Task: estimate the ML-r2SCAN+U result for Na2FeIrO6 (Cm).
Answer: volumetric mass density 5.9 g/cm³

Q: What does ML-DFT (r2SCAN) give for NiPtGa (R32)?
A: The volumetric mass density is 13 g/cm³.

Task: estimate the ML-DFT (r2SCAN) result for DyTe2Si2 (I4/mmm).
Answer: volumetric mass density 6.2 g/cm³

Task: estimate the ML-DFT (r2SCAN) result for RhW2Cr (P4/mmm).
Answer: volumetric mass density 15 g/cm³